Surrogate-model predictions for real and hypothetical materials

With ML-r2SCAN with HSE06's shift, we obtain for amorphous W–B–Si–O (14.1 at.% W, 12.3 at.% B, 4.3 at.% Si and 69.3 at.% O) (remark: a learned potential made the glass; this method failed a lab check) an estimated Tauc band gap of 4.31 eV.
Calculations on SrCaTiO4 (No. 129) with ML-r2SCAN+rVV10 yield a shear modulus G of 77 GPa.
With an ML model of a dielectric-dependent hybrid + spin-orbit coupling, we obtain for the BaSnO3/AgNbO3 heterojunction, coherently strained to (001)-oriented SrTiO3 (remark: this method failed a lab check) a VBO (BaSnO3 − AgNbO3) of -1.38 eV.
Calculations on a Ca0.7Ga0.3O1.15 gate dielectric on GaN with ML-r2SCAN with hybrid band edges (remark: a learned potential made the glass; this method failed a lab check) yield an electron tunneling barrier of 1.01 eV.
With ML-DFT-r2SCAN, we obtain for a (001)-oriented CaHf2ZrFe4Co2 surface (No. 111) an E_surf of 0.72 J m⁻².
With ML-DFT-r2SCAN, we obtain for MgRuAs (No. 129) a bulk elastic modulus of 115 GPa.
With ML-DFT-r2SCAN, we obtain for a (100)-oriented HgIn4P4S surface (No. 82) an ionization potential of 5.42 eV.
With ML-DFT-r2SCAN, we obtain for Ca7LaAg12Bi4 (No. 24) a plasma energy of 2.72 eV.
Calculations on interstitial fluorine (F_i) in RaLiZr6Ag7RhF37 (No. 2) with ML-DFT-HSE06 (remark: further charges may be stable) yield an E(0/−) - E_VBM of 0.98 eV.
With ML-r2SCAN+rVV10, we obtain for Cs2K3RbInBi2As (No. 3) an E_form of -0.54 eV atom⁻¹.
Calculations on P4/mbm Mo3B2(201) on F-43m GaSb(110) with ML-r2SCAN+rVV10 (remark: this method failed a lab check) yield a W_sep of 2.04 J m⁻².
Calculations on a (111)-oriented Mo4BP2 surface (No. 55) with ML-DFT-r2SCAN yield a work function of 4.37 eV.
With ML-r2SCAN+rVV10, we obtain for amorphous Hf–Al–Sn–Ga–O (21.9 at.% Hf, 5.6 at.% Al, 4.2 at.% Sn, 3.1 at.% Ga and 65.2 at.% O) (remark: a learned potential made the glass) a formation energy E_f of -3.26 eV atom⁻¹.
Calculations on Sc5Sn4 (No. 64) with ML-DFT-r2SCAN yield a room-temperature resistivity of 47 micro-ohm cm.
Calculations on W2Si3O12 (No. 1) with ML-DFT-r2SCAN yield a bulk elastic modulus of 50.1 GPa.
With ML-DFT-r2SCAN, we obtain for Ba4Y3BiO8F4 (P1) an electron band mass of 2.17 mₑ.